mullite-type Bi2Al4O9(010) on top of rhombohedral Al2O3(0001) by ML-r2SCAN+rVV10 with HSE06 band edges → VBO (Bi2Al4O9 relative to Al2O3) 0.28 eV
Sr2ZnP2 (space group I4/mmm) by ML-HSE06 hybrid DFT → predicted energy gap 1.17 eV